| formula | space group | system | functional | remark | result |
|---|---|---|---|---|---|
| Ag2CdSnSe2S2 | C2 | Sb_Sn | an ML model of the study of a defect (r2SCAN+rVV10, against HSE06's band edges) | further charges may be stable | E_f(defect) at E_F = (E_V + E_C)/2 for the most favorable chemical potentials 0.65 eV |
| Al8Zn16Sb7PbS32 | P-3m1 | Fe_Sb, under the most favorable growth conditions for the defect | ML-r2SCAN with HSE06 band edges | further charges may be stable | ΔH_f (E_F = E_VBM + E_g/2) 0.97 eV |
| CuZn2AlTe4 | I-42m | Mn on Cu's site, in the growth that favours it most | ML-r2SCAN+rVV10 with HSE06 band edges | further charges may be stable | ΔH_f (E_F = E_VBM + E_g/2) 0.60 eV |
| Al2SiO5 | Pnma | Al_i, under the most favorable growth conditions for the defect | ML-r2SCAN with HSE06 band edges | further charges may be stable | ΔH_f (E_F = E_VBM + E_g/2) 4.04 eV |
| Li2Mg7Be2Al2S13 | C2/c | Mg vacancy, in the growth that favours it most | ML-r2SCAN+rVV10 with HSE06 band edges | further charges may be stable | ΔH_f (E_F = E_VBM + E_g/2) 0.59 eV |
| Ba5Sc6O14 | Cmc2_1 | Zr_Sc | an ML model of the study of a defect (r2SCAN, against HSE06's band edges) | further charges may be stable | E_f(defect) at E_F = (E_V + E_C)/2 for the most favorable chemical potentials -1.32 eV |
| Ga4Sb3As | P-43m | Mg_Ga, under the most favorable growth conditions for the defect | ML-r2SCAN+rVV10 with HSE06 band edges | further charges may be stable | ΔH_f (E_F = E_VBM + E_g/2) 0.61 eV |
| LiInGe | F-43m | Au_In, under the most favorable growth conditions for the defect | ML-r2SCAN with HSE06 band edges | further charges may be stable | ΔH_f (E_F = E_VBM + E_g/2) 1.41 eV |
| Sc2O2S | P6_3/mmc | Cl_O, under the most favorable growth conditions for the defect | ML-r2SCAN with HSE06 band edges | further charges may be stable | ΔH_f (E_F = E_VBM + E_g/2) 1.80 eV |
| BiPO4 | P21/m | Ni on Bi's site, in the growth that favours it most | ML-r2SCAN with HSE06 band edges | further charges may be stable | ΔH_f (E_F = E_VBM + E_g/2) 1.00 eV |
| Mg2TeSe | P-4m2 | Te on Se's site, in the growth that favours it most | ML-r2SCAN+rVV10 with HSE06 band edges | further charges may be stable | ΔH_f (E_F = E_VBM + E_g/2) -0.07 eV |
| Ba4Hf3O10 | I4/mmm | N_O, under the most favorable growth conditions for the defect | ML-r2SCAN with HSE06 band edges | further charges may be stable | ΔH_f (E_F = E_VBM + E_g/2) 1.26 eV |
| Cu3Ga3S4Se2 | C2 | F on S's site, in the growth that favours it most | ML-r2SCAN+rVV10 with HSE06 band edges | further charges may be stable | ΔH_f (E_F = E_VBM + E_g/2) 1.52 eV |
| CuSiAsS | R3m | Mg_Cu, under the most favorable growth conditions for the defect | ML-r2SCAN with HSE06 band edges | further charges may be stable | ΔH_f (E_F = E_VBM + E_g/2) 1.08 eV |
| Tm2O2Te | I4/mmm | H_i | an ML model of the study of a defect (r2SCAN, against HSE06's band edges) | further charges may be stable | E_f(defect) at E_F = (E_V + E_C)/2 for the most favorable chemical potentials 1.47 eV |
| FrNaTe | P4/nmm | v_Te, under the most favorable growth conditions for the defect | ML-r2SCAN+rVV10 with HSE06 band edges | further charges may be stable | ΔH_f (E_F = E_VBM + E_g/2) -0.11 eV |
| Zn4Te3S | R3m | S on Zn's site, in the growth that favours it most | ML-r2SCAN+rVV10 with HSE06 band edges | further charges may be stable | ΔH_f (E_F = E_VBM + E_g/2) 2.34 eV |
| PbTi3O7 | P2_1/m | Ta_Ti, under the most favorable growth conditions for the defect | ML-r2SCAN with HSE06 band edges | further charges may be stable | ΔH_f (E_F = E_VBM + E_g/2) -0.50 eV |
| Ag2HgGeS4 | Pc | Co_Hg, under the most favorable growth conditions for the defect | ML-r2SCAN with HSE06 band edges | further charges may be stable | ΔH_f (E_F = E_VBM + E_g/2) 0.16 eV |
| LuAlN2 | Pmc2_1 | Sr_Al, under the most favorable growth conditions for the defect | ML-r2SCAN with HSE06 band edges | further charges may be stable | ΔH_f (E_F = E_VBM + E_g/2) 2.24 eV |
| InAl3As4 | P-43m | Mg_Al | an ML model of the study of a defect (r2SCAN, against HSE06's band edges) | further charges may be stable | E_f(defect) at E_F = (E_V + E_C)/2 for the most favorable chemical potentials 0.15 eV |
| MgBeSn2As4 | I-4 | Cr_Sn | an ML model of the study of a defect (r2SCAN+rVV10, against HSE06's band edges) | further charges may be stable | E_f(defect) at E_F = (E_V + E_C)/2 for the most favorable chemical potentials 1.48 eV |
| BaMgSe2 | Pnma | interstitial N | an ML model of the study of a defect (r2SCAN, against HSE06's band edges) | further charges may be stable | E_f(defect) at E_F = (E_V + E_C)/2 for the most favorable chemical potentials 2.99 eV |
| Cs2GeO3 | Cmc21 | interstitial H, in the growth that favours it most | ML-r2SCAN with HSE06 band edges | further charges may be stable | ΔH_f (E_F = E_VBM + E_g/2) 0.51 eV |
| Cd3Se2S | Cc | Ag_i | an ML model of the study of a defect (r2SCAN+rVV10, against HSE06's band edges) | further charges may be stable | E_f(defect) at E_F = (E_V + E_C)/2 for the most favorable chemical potentials 0.73 eV |
| SrSnO3 | R-3 | Rh_Sr, under the most favorable growth conditions for the defect | ML-r2SCAN with HSE06 band edges | further charges may be stable | ΔH_f (E_F = E_VBM + E_g/2) 1.17 eV |
| LiAlSnS4 | Imma | Li_S, under the most favorable growth conditions for the defect | ML-r2SCAN with HSE06 band edges | further charges may be stable | ΔH_f (E_F = E_VBM + E_g/2) 0.66 eV |
| Cd4Te3Po | Pmm2 | Po_Cd, under the most favorable growth conditions for the defect | ML-r2SCAN+rVV10 with HSE06 band edges | further charges may be stable | ΔH_f (E_F = E_VBM + E_g/2) 1.51 eV |
| GaAlO3 | R-3 | Mg_Ga | an ML model of the study of a defect (r2SCAN, against HSE06's band edges, with one trapped carrier's self-interaction removed) | further charges may be stable | E_f(defect) at E_F = (E_V + E_C)/2 for the most favorable chemical potentials 0.26 eV |
| Ca2SiO4 | P2_1/c | Sb_Si, under the most favorable growth conditions for the defect | ML-r2SCAN with HSE06 band edges | further charges may be stable | ΔH_f (E_F = E_VBM + E_g/2) 1.71 eV |
| GaSb | P6_3mc | H_i | an ML model of the study of a defect (r2SCAN+rVV10, against HSE06's band edges) | further charges may be stable | E_f(defect) at E_F = (E_V + E_C)/2 for the most favorable chemical potentials 1.86 eV |
| Sr4Ge3SnO12 | P-1 | Ru_Sn, under the most favorable growth conditions for the defect | ML-r2SCAN with HSE06 band edges | further charges may be stable | ΔH_f (E_F = E_VBM + E_g/2) 0.09 eV |